ML estimates (not first-principles results).

With ML-DD-r2SCANH with spin-orbit coupling, we obtain for Mg3CdSe4 (I-4, No. 82) a DD-r2SCANH minimum direct gap minus fundamental gap of 0.000 eV.